Values estimated by a neural network for possibly hypothetical materials (not calculations):

compound; theory; density [g/cm^3]
a-Ge14Te1Se85; an ML model of a learned potential; 4.02
a-Si7Sb7Te73Se13; an ML model of a learned potential; 5.37
amorphous 52.2SiO2-36.7MgO-11.1Sc2O3 (mol%); an ML model of a learned potential; 2.81
amorphous Si56Ta44 oxide; an ML model of a learned potential; 4.25